Surrogate-model predictions

At the ML-HSE06 level, a Ca atom occupying a Mo site paired with Nb substituting for Mo in bulk 2H-MoS2 shows a complex binding energy for total charge 0 of 0.41 eV. According to ML-estimated HSE06, In substituting for Ca and Na at a site normally held by Ca side by side in fluorite CaF2 has a binding energy for all-neutral constituents of 7.11 eV. At the ML-estimated HSE06 level, Hf on Ga's site next to W on Ga's site in β-Ga2O3 shows a Fermi-level-dependent binding energy at mid-gap of -0.62 eV. According to surrogate HSE06, the 1NN complex of a single Re atom replacing Hf with substitutional Si on the Hf site in polar orthorhombic HfO2 has a binding energy (positive if they attract) (Re_Hf(+1) + Si_Hf(0) → Re_Hf–Si_Hf(+1)) of 0.27 eV. At the estimated HSE06 level, a nearest-neighbor pair of interstitial K and N replacing an O atom in wurtzite ZnO shows a binding energy of the 0 complex of 0.68 eV. According to ML-estimated HSE06, a complex of a lithium atom at an interstitial site and a nickel interstitial in silicon has a binding energy of the complex formed via Li_i(+1) + Ni_i(0) → Li_i–Ni_i(+1) of 0.08 eV. According to ML-estimated HSE06, La on the Sn sublattice paired with In on the Sn sublattice at nearest-neighbour distance in rutile SnO2 [P42/mnm] has a defect-pair binding energy for In_Sn(0) + La_Sn(+1) → In_Sn–La_Sn(+1) of 0.88 eV. At the ML-predicted HSE06 level, Zr substituting for Ga immediately neighbouring Mg occupying one Ga site in hexagonal GaN shows a binding energy (positive if they attract) (between neutral defects) of 3.6 eV. At the ML-estimated HSE06 level, the nearest-neighbour pair of Si on the O sublattice and an extra C atom between lattice sites in theta-Al2O3 [C2/m] shows a pair binding energy at total charge +3 of 2.1 eV. According to ML-predicted HSE06, the nearest-neighbour pair of interstitial O and an empty Ti lattice site in anatase TiO2 [I41/amd] has a binding energy (positive if they attract) (v_Ti(-4) + O_i(0) → v_Ti–O_i(-4)) of 0.79 eV. According to estimated HSE06, a nearest-neighbor pair of an As_i interstitial and Te in place of one As atom in zinc-blende GaAs [F-43m] has a binding energy for E_F pinned at the conduction band's bottom of 0.55 eV. According to surrogate HSE06, a nearest-neighbor pair of a hydrogen interstitial and aluminum replacing an indium atom in zinc-blende InP has an equilibrium binding energy at the conduction band's bottom of 0.21 eV. According to ML-estimated HSE06, the Na_Ga-Sr_Zn pair in crystalline InGaZnO4, with Ga and Zn ordered in rows has a binding energy of the pair in charge state +1 of 0.52 eV. According to estimated HSE06, interstitial chlorine beside lithium replacing a tin atom in α-SnO has a stabilization energy of the pair in Li_Sn(-1) + Cl_i(+1) → Li_Sn–Cl_i(0) of 1.08 eV. According to estimated HSE06, interstitial F next to interstitial K in bixbyite In2O3 [Ia-3] has a binding energy for all-neutral constituents of 2.3 eV. According to surrogate HSE06, Be at an interstitial site and Mn at a site normally held by W side by side in 2H-WSe2 [P63/mmc] has a binding energy (positive if they attract) (Mn_W(0) + Be_i(+1) → Mn_W–Be_i(+1)) of 1.01 eV.